Estimated by a model fitted to DFT

Q: What does estimated HSE06 give for a Se atom occupying an O site next to Sn on the Hf site in monoclinic HfO2 (remark: shallow levels aren't counted)?
A: The position of the +6/+4 level above the VBM is 0.7 eV.

Q: What does ML-predicted HSE06 give for the Ca_Si-F_O pair in low quartz (SiO2) (remark: shallow levels aren't counted)?
A: The transition level for +2/+1 relative to the VBM is 0.45 eV.

Task: estimate the surrogate HSE06 result for a complex of a Mg_Zr substitution and Te substituting for O in monoclinic ZrO2 (P21/c) (remark: shallow levels aren't counted).
Answer: location of ε(+6/+4) above the valence band edge 0.57 eV

Q: What does surrogate HSE06 give for the Si_Al-Si_Al pair in α-Al2O3 (remark: shallow levels aren't counted)?
A: The thermodynamic 0/-2 level above the valence band is 6.9 eV.

Q: What does surrogate HSE06 give for C at a site normally held by N in the first coordination shell of Mo at a site normally held by B in h-BN (P63/mmc) (remark: shallow levels aren't counted)?
A: The thermodynamic 0/-1 level above the valence band is 4.81 eV.

Q: What does ML-predicted HSE06 give for substitutional Ti on the Y site and a single Zr atom replacing Y on neighbouring sites in cubic Y2O3 (Ia-3) (remark: shallow levels aren't counted)?
A: The ε(-1/-2) above the valence band maximum is 5.54 eV.

Task: estimate the surrogate HSE06 result for Na on Al's site next to Si on Al's site in wurtzite AlN (remark: shallow levels aren't counted).
Answer: transition level above valence band (0/-1) 1.32 eV

Task: estimate the ML-predicted HSE06 result for the K_Ga substitutional defect next to substitutional O on the N site in wurtzite GaN (remark: shallow levels aren't counted).
Answer: energy of the +1/0 transition above the valence band top 0.64 eV